crystal, method, remark, dielectric constant κ (static)
amorphous Si36Te43S21, ML-r²SCAN, a learned potential made the glass, 8.3
glassy Nb0.74Ta0.26O2.5, ML-r²SCAN, a learned potential made the glass, 22.9
amorphous Al55Ti35Hf10 oxide, ML-r²SCAN, a learned potential made the glass, 15.5
amorphous P38Ga23Te39, ML-r²SCAN, a learned potential made the glass, 19.1
glassy In0.23As0.25Te0.24S0.28, ML-r²SCAN, a learned potential made the glass, 19.4
"glassy GeWOxNy (Ge:W = 68:32, O:N = 66:34)", ML-r²SCAN, a learned potential made the glass, 9.8
amorphous As35Ga13Te52, ML-r²SCAN, a learned potential made the glass, 21.8
glassy Ge0.32Te0.3Se0.38, ML-r²SCAN, a learned potential made the glass, 14.6
glassy In0.59Hf0.24B0.17O1.62, ML-r²SCAN, a learned potential made the glass, 15.4
amorphous Zr43Mg24Ge23Sn10 oxide, ML-r²SCAN, a learned potential made the glass, 15.6
glassy Zn0.73Ti0.27O1.27, ML-r²SCAN, a learned potential made the glass, 17.4
amorphous Nb90La10 oxide, ML-r²SCAN, a learned potential made the glass, 24.0
amorphous Zn65P14Ge13Si8 oxide, ML-r²SCAN, a learned potential made the glass, 9.8
amorphous Si44Ni30H26 at 2.491 g/cm³, ML-r²SCAN, a learned potential made the glass, 16.5
"glassy WBSiOxNy (W:B:Si = 40:34:26, O:N = 50:50)", ML-r²SCAN, a learned potential made the glass, 9.9
glassy Sc0.32La0.25Ti0.25Si0.18O1.715, ML-r²SCAN, a learned potential made the glass, 19.0